Learned estimates of DFT results for known or invented materials (not simulated directly):

Calculations on PbMoMg2 (Cmcm, No. 63) with ML-r²SCAN yield a K0 of 65 GPa.
With ML-r2SCAN+rVV10, we obtain for Au2ZrAsP (Pm, No. 6) a K0 of 120 GPa.
With ML-r²SCAN, we obtain for Zr3NiAu2Al3 (P-62m) a K0 of 146 GPa.
Calculations on LaSr2Sn6 (P2_1/m, No. 11) with ML-r²SCAN yield a K0 of 40.6 GPa.
Calculations on SrMn4CuSi2HgAu (I-4m2, No. 119) with ML-r²SCAN yield a K0 of 80 GPa.
Calculations on SrZnCoF6 (Ibam) with ML-r2SCAN+U yield a K0 of 76 GPa.
With ML-r2SCAN+rVV10, we obtain for InGe15Te31I (P1, No. 1) a K0 of 18.5 GPa.
Calculations on GaScBa2S5 (P-1, No. 2) with ML-r2SCAN+rVV10 yield a K0 of 47.0 GPa.